# Estimates from a network trained on simulations for possibly hypothetical materials (not first-principles results)

Ba3(GaO3)P (space group P6_3/mmc), La substitutional on Ba (La_Ba)
functional: ML-HSE06 hybrid DFT
remark: further charges may be stable
(0/+1) donor level above the valence band: 1.97 eV

Ge4W3N9 (space group P-6m2), neutral W vacancy (V_W), W-rich
functional: ML-r2SCAN meta-GGA
formation energy E_f: 5.74 eV